Machine-learning estimates, not calculations

compound & theory & remark & result \\
\hline
rhombohedral Ni$_3$S$_2$(10$\bar{1}$1) on cubic GaP(110) & ML-estimated r2SCAN+rVV10 & this method failed a lab check: work of separation & work of separation per unit area 0.81 J m-2 \\
trigonal Ac$_2$O$_3$(0001) on cubic BAs(111)A & ML-estimated r2SCAN+rVV10 & - & work of separation per unit area 1.58 J m-2 \\
F-43m GaAs(110) on P4/nmm AgLaOS(001) & ML-estimated r2SCAN+rVV10 & - & work of separation per unit area 0.87 J m-2 \\
tetragonal MnIr(101) on trigonal CaCd$_2$Sb$_2$(0001) & ML-estimated r2SCAN+rVV10 & this method failed a lab check: work of separation & work of separation per unit area 1.9 J m-2 \\
cubic GaAs(111)B on cubic ZnSe(111)A & ML-estimated r2SCAN+rVV10 & - & work of separation per unit area 1.88 J m-2 \\
tetragonal BaMoO$_4$(001) on orthorhombic Sr$_3$P$_4$(110) & ML-estimated r2SCAN+rVV10 & - & work of separation per unit area 0.85 J m-2 \\
orthorhombic Fe$_3$C(110) on fcc Ac(111) & ML-estimated r2SCAN+rVV10 & - & work of separation per unit area 2.54 J m-2 \\
C15 MgCu$_2$(110) on rhombohedral Ni$_3$C(01$\bar{1}$2) & ML-estimated r2SCAN+rVV10 & - & work of separation per unit area 3.67 J m-2 \\
orthorhombic ZrGe$_2$(001) on hexagonal Sc$_5$Ge$_3$(10$\bar{1}$0) & ML-estimated r2SCAN+rVV10 & - & work of separation per unit area 2.61 J m-2 \\
hexagonal PtSn(10$\bar{1}$0) on cubic FeNi$_3$(110) & ML-estimated r2SCAN+rVV10 & - & work of separation per unit area 2.83 J m-2 \\
Pna21 ZnCl2(110) on I41/amd ZrSiO4(100) & ML-estimated r2SCAN+rVV10 & - & work of separation per unit area 0.66 J m-2 \\
Fm-3m ScB12(100) on Pm-3m Fe4N(100) & ML-estimated r2SCAN+rVV10 & - & work of separation per unit area 5.55 J m-2 \\
fcc Al(100) on cubic GaAs(110) & ML-estimated r2SCAN+rVV10 & this method failed a lab check: work of separation & work of separation per unit area 1.14 J m-2 \\
Cu$_3$Au(111)–Ta$_2$C(01$\bar{1}$2) interface & ML-estimated r2SCAN+rVV10 & this method has passed no lab check, and failed one on pairs that react & interface separation energy 3.52 J m-2 \\
Pnma PdSi(011) on P63/mmc BN(0001) & ML-estimated r2SCAN+rVV10 & this method failed a lab check: work of separation & work of separation per unit area 0.35 J m-2 \\
cubic NbC(100) on hexagonal Cd(10$\bar{1}$0) & ML-estimated r2SCAN+rVV10 & - & work of separation per unit area 1.14 J m-2 \\
tetragonal MnIr(110) on orthorhombic GeSe(100) & ML-estimated r2SCAN+rVV10 & this method failed a lab check: work of separation & work of separation per unit area 1.99 J m-2 \\
Fm-3m ThGe(100) on P-3m1 CaMg2N2(10-11) & ML-estimated r2SCAN+rVV10 & this method failed a lab check: work of separation & work of separation per unit area 0.83 J m-2 \\
Cmcm YGe(001) on P4/mmm Ba2Nb5O9(001) & ML-estimated r2SCAN+rVV10 & - & work of separation per unit area 1.41 J m-2 \\
I4/mcm Co2B(110) on P2/c InNbO4(010) & ML-estimated r2SCAN+rVV10 & this method failed a lab check: work of separation & work of separation per unit area 1.91 J m-2 \\
half-Heusler LiZnP(110) on orthorhombic BaMgF$_4$(010) & ML-estimated r2SCAN+rVV10 & - & work of separation per unit area 0.89 J m-2 \\
tetragonal HfO$_2$(100) on cubic ScF$_3$(110) & ML-estimated r2SCAN+rVV10 & - & work of separation per unit area 1.47 J m-2 \\
Al(001) on C(0001) (graphite structure) & ML-estimated r2SCAN+rVV10 & this method failed its lab check & interface separation energy 0.33 J m-2 \\
β-Ta$_2$N(11$\bar{2}$$\bar{1}$) on fcc Th(100) & ML-estimated r2SCAN+rVV10 & - & work of separation per unit area 3 J m-2 \\
cubic Ge(110) on cubic MgTe$_2$(110) & ML-estimated r2SCAN+rVV10 & - & work of separation per unit area 1.17 J m-2 \\
Pb(001)–Zr-terminated SrZrO$_3$(101) interface & ML-estimated r2SCAN+rVV10 & this method failed a lab check: a work of adhesion's change between two substrates & interface separation energy 0.6 J m-2 \\
Fd-3m LaRh2(100) on Pnnm RuAs2(010) & ML-estimated r2SCAN+rVV10 & this method failed a lab check: work of separation & work of separation per unit area 2.67 J m-2 \\
CsCl-type TmTl(110) on trigonal SrZn$_2$P$_2$(0001) & ML-estimated r2SCAN+rVV10 & this method failed a lab check: work of separation & work of separation per unit area 1.6 J m-2 \\
V(110)–Si-terminated Mo$_3$Si(110) interface & ML-estimated r2SCAN+rVV10 & this method has passed no lab check, and failed one on pairs that react & interface separation energy 4.77 J m-2 \\
hexagonal Ru(10$\bar{1}$1) on trigonal MgBe$_2$N$_2$(0001) & ML-estimated r2SCAN+rVV10 & this method failed a lab check: work of separation & work of separation per unit area 2.06 J m-2 \\
hexagonal PbI$_2$(0001) [4H polytype] on fergusonite PrNbO$_4$(22$\bar{1}$) & ML-estimated r2SCAN+rVV10 & - & work of separation per unit area 0.34 J m-2 \\
α-V$_2$C(010) on A15 Nb$_3$Au(110) & ML-estimated r2SCAN+rVV10 & - & work of separation per unit area 5.06 J m-2 \\